Machine-learning estimates, not calculations

crystal; functional; remark; work of separation per unit area [J/m2]
Cmce CoGe2(110) on I4/mmm Sm2O2Te(101); ML-estimated r2SCAN+rVV10; this method failed a lab check: work of separation; 1.24
cubic germanium(111) covered by rhombohedral boron subarsenide (0001); ML-estimated r2SCAN+rVV10; -; 2.49